These calculated values have been blurred a little, so none is exact

Compound; Symmetry; System; Theory; Remark; Result
wurtzite ZnO; No. 186; chromium hopping between interstitial positions, charge state +3, unpaired electrons: 3; approximate HSE06; -; migration energy in the (0 0 1) plane 1.1 eV
baddeleyite (ZrO2); -; Ca_Zr-Ta_Zr; approximate HSE06; -; (-/2-) level relative to the valence band maximum 5.04 eV
zinc-blende ZnSe; F-43m; In on Zn's site next to Li on Zn's site; approximate HSE06; -; binding energy (energy released on pairing) for In_Zn⁺ + Li_Zn⁻ -> (In_Zn–Li_Zn)⁰ 0.22 eV
diamond cubic Si; -; As_Si-Ni_i; approximate HSE06; -; binding energy (energy released on pairing) for As_Si⁺ + Ni_i⁰ -> (As_Si–Ni_i)⁺ 0.12 eV
4H-SiC; No. 186; F_C-Si_C; approximate HSE06; -; (+/0) level relative to the valence band maximum 2.84 eV
monoclinic HfO2; P21/c; Y on Hf's site next to Zr on Hf's site; approximate HSE06; -; binding energy (energy released on pairing) for neutral defects 0.05 eV
ZnGaInO4; No. 10; Mg_Zn-N_O, atomically ordered alloy; approximate HSE06; "Mg_Zn–N_O(+4) has rearranged away from the named sites; Mg_Zn–N_O(+4) may not be converged; N_O(+4) may not be converged"; binding energy (energy released on pairing) for Mg_Zn⁰ + N_O⁴⁺ -> (Mg_Zn–N_O)⁴⁺ -0.28 eV
anatase TiO2; No. 141; gold hopping between interstitial positions, charge state +1; approximate r2SCAN; -; 3D migration barrier 0.51 eV
α-quartz SiO2; No. 154; C_O-Na_i; approximate HSE06; C_O–Na_i(+1) is lower with its parts further apart; (+/0) level relative to the valence band maximum 3.36 eV
rutile SnO2; -; N_O-Sb_Sn; approximate HSE06; -; binding energy (energy released on pairing) for neutral defects 1.44 eV
cubic Y2O3; -; N_O-Vac_O; approximate HSE06; -; (2+/+) level relative to the valence band maximum 1.76 eV
ZB GaAs; -; As_Ga-H_i; approximate HSE06; -; binding energy (energy released on pairing) for As_Ga⁰ + H_i⁺ -> (As_Ga–H_i)⁺ 1.25 eV
wurtzite GaN; -; B_Ga-Ca_Ga; approximate HSE06; -; binding energy (energy released on pairing) for Fermi energy at the valence band edge 0.67 eV
β-Ga2O3; No. 12; migration of the Cl_O–Vac_O pair, charge state +1; approximate r2SCAN; -; migration energy along [0 1 0] 4.01 eV
c-BN; -; Mg_B-Mg_B; approximate HSE06; -; binding energy (energy released on pairing) for Fermi energy at mid-gap -0.91 eV
Si2N2O; No. 36; C_N-Vac_N; approximate HSE06; C_N–v_N can rearrange into a lower defect; (-/2-) level's depth below the conduction band minimum 2.06 eV